Estimated by a model fitted to DFT

[surrogate r2SCAN] ZrO2 in P2_1/c, monoclinic, interstitial Mg (Mg_{i}) diffusion, monoclinic, charge state 0: migration barrier = 2.24 eV
[ML-estimated HSE06] HfO2 in Pca2_1, orthorhombic, Ca-Sc pair (Ca_{Hf}–Sc_{Hf}): pair binding energy (Fermi level in the middle of the gap, positive means attraction) = -0.28 eV
[estimated HSE06] wurtzite GaN in P63mc, Fe on Ga's site next to Ta on Ga's site: pair binding energy (Fermi level in the middle of the gap, positive means attraction) = 0.11 eV
[estimated HSE06] β-Si3N4 in P6_3/m, hexagonal, S-Si pair (S_{N}–Si_{N}): pair binding energy ((S_{N}-Si_{N})^0 formed from S_{N}^1+ + Si_{N}^1-, positive means attraction) = 0.87 eV
[ML-estimated HSE06] α-quartz SiO2, defect pair of Hf substituting for Si and a vanadium interstitial (remark: shallow levels aren't counted): donor ionization energy (1+/0) = 2.51 eV
[estimated HSE06] HfSiO4 in I4_1/amd, tetragonal, La-Y pair (La_{Hf}–Y_{Hf}) (remark: shallow levels aren't counted): acceptor ionization energy (0/1−) = 0.63 eV
[surrogate HSE06] hexagonal La2O3, N-Se pair (N_{O}–Se_{O}) (remark: shallow levels aren't counted): trap level Et − Ev (7+/5+) = 0.92 eV
[ML-estimated r2SCAN] BAs in F-43m, cubic, vacancy-assisted diffusion of substitutional La on B sites, zinc-blende, charge state -1: migration barrier = 3.81 eV
[ML-predicted HSE06] Si2N2O in Cmc21, Ga on Si's site next to P on O's site: pair binding energy (neutral defects, positive means attraction) = 1.58 eV
[estimated HSE06] α-Al2O3, Re-Zn pair (Re_{Al}–Zn_{Al}) (remark: shallow levels aren't counted): trap depth Ec − Et (3+/2+) = 7.25 eV
[ML-estimated HSE06] 2H-WSe2 in P6_3/mmc, hexagonal, Na-Te pair (Na_{W}–Te_{Se}): pair binding energy ((Na_{W}-Te_{Se})^3- formed from Na_{W}^3- + Te_{Se}^0, positive means attraction) = 0.1 eV
[ML-estimated HSE06] rhombohedral perovskite AlLaO3, K-Zr pair (K_{La}–Zr_{Al}) (remark: shallow levels aren't counted): acceptor ionization energy (0/1−) = 0.37 eV